Q: What does ML-HSE06 give for the H interstitial in orthorhombic Sc₂Mo₃O₁₂ (remark: further charges may be stable)?
A: The charge-state transition level (+/0) referenced to the VBM is 4.10 eV.

Task: estimate the ML-r2SCAN+rVV10 result for TiAl(101) on Ti-ended Ti2AlC(0001) (211 MAX structure) (remark: this method failed a lab check).
Answer: work of separation (WoS) 4.19 J/m²